# Predictions of a model fitted to DFT for real and hypothetical materials

Compound  Space group  System  Theory  Remark  Result
Nb2AlC(0001) on strontium bismuth tantalate (110)  -  -  ML-r²SCAN+rVV10 with HSE06 band edges  this method failed a lab check  n-SBH 0.4 eV
Ta4CuGa  #65  -  ML-DFT (r2SCAN)  -  bulk modulus 191 GPa
SnSe  #62  O_Se, in the growth that favours it most  ML-r²SCAN+rVV10 with HSE06 band edges  further charges may be stable  formation energy for E_F in the middle of the band gap 0.9 eV
Ge2O3  #14  -  ML-DFT (r2SCAN)  -  formation energy per atom -1.6 eV per atom